Estimated by a model fitted to DFT

Task: estimate the estimated r2SCAN+rVV10 result for hexagonal GaN(11-20) with a Ti6Ge5(010) overlayer (remark: this method failed a lab check: work of separation).
Answer: work of interfacial separation 2.5 J/m2

Task: estimate the estimated r2SCAN+rVV10 result for CaHI(001) with a tetragonal HfO2(001) overlayer.
Answer: work of interfacial separation 0.2 J/m2